Machine-learning estimates, not calculations

Task: estimate the surrogate HSE06 result for Ga atom at an interstitial site with charge -1 in wurtzite AlN.
Answer: diffusion barrier 1.4 eV

Task: estimate the surrogate HSE06 result for one F atom in place of a host S atom and Fe at an interstitial site on neighbouring sites in bulk 2H-MoS2 (remark: shallow levels aren't counted).
Answer: transition level above valence band (0/-1) 1.34 eV

Q: What does surrogate HSE06 give for a nearest-neighbor pair of an extra, interstitial O atom and a Ca_C substitution in 4H-SiC (remark: shallow levels aren't counted)?
A: The -1/-2 thermodynamic level (from VBM) is 2.54 eV.

Q: What does ML-estimated HSE06 give for a complex of B substituting for Si and Te at a site normally held by O at nearest-neighbour separation in α-quartz SiO2?
A: The binding energy of the neutral pair is 3.08 eV.

Q: What does surrogate HSE06 give for arsenic replacing a zirconium atom beside aluminum in place of one zirconium atom in HfZrO4 [Pc] (an ordered alloy)?
A: The binding energy (positive if they attract) (Al_Zr(-1) + As_Zr(-1) → Al_Zr–As_Zr(-2)) is 0.19 eV.

Task: estimate the ML-HSE06 result for the 1NN complex of the B_Al substitutional defect with a single N interstitial in α-Al2O3.
Answer: reaction energy gain for B_Al(0) + N_i(-1) → B_Al–N_i(-1) 1.18 eV

Q: What does ML-HSE06 give for the first-neighbour pair formed by Ca on the Zr sublattice and substitutional Ba on the Zr site in monoclinic ZrO2 (remark: shallow levels aren't counted)?
A: The +1/0 thermodynamic level below the CBM is 4.53 eV.

Q: What does ML-HSE06 give for F on O's site next to interstitial Cu in monoclinic HfO2?
A: The binding energy for E_F pinned at the host's own trapped hole's level is -0.9 eV.

Q: What does ML-estimated HSE06 give for a complex of Na replacing a Ga atom and a N vacancy in wurtzite GaN [P63mc] (remark: shallow levels aren't counted)?
A: The position of the +1/-1 level above the VBM is 1.31 eV.

Task: estimate the ML-HSE06 result for Fe substituting for Si and one P atom in place of a host O atom side by side in sinoite (Si2N2O).
Answer: binding energy at E_F = the valence band's top 3.26 eV

Q: What does estimated HSE06 give for W migration by the vacancy mechanism in Ga2O3 [C2/m] (β-phase, on Ga's site, paired with a vacancy of Ga, charge -3)?
A: The migration barrier is 2.8 eV.

Task: estimate the ML-predicted HSE06 result for a single Ti atom replacing B and the Si-on-B substitution on neighbouring sites in h-BN [P63/mmc].
Answer: energy released by the reaction Si_B(+1) + Ti_B(0) → Si_B–Ti_B(+1) 0.5 eV